Values estimated by a neural network:

- Si63N37 glass (mass density 2.821 g cm⁻³): ML-r²SCAN+rVV10 (remark: a learned potential made the glass) E_form -0.54 eV atom⁻¹
- ZrRh3–c-BN (110) interface: ML-r²SCAN with HSE06 band edges (remark: this method failed a lab check) Schottky barrier Φ_n 2.97 eV
- O3PbZr (space group No. 12): ML-r²SCAN+rVV10 predicted bandgap energy 2.92 eV
- Ca2CdAs2 (space group Pnma): ML-DFT (r2SCAN) r2SCAN electronic dielectric constant 9.7